Hf2TiMn9 in Pnma | ML-r2SCAN meta-GGA | unscreened Drude ħω_p: 1.37 eV
La4Pt3Li2 in P-3m1 | ML-r2SCAN meta-GGA | unscreened Drude ħω_p: 2.85 eV
YIr6Si4 in P3m1 | ML-r2SCAN meta-GGA | unscreened Drude ħω_p: 2.85 eV
SrIrIn4 in Pmma | ML-r2SCAN meta-GGA | unscreened Drude ħω_p: 3.58 eV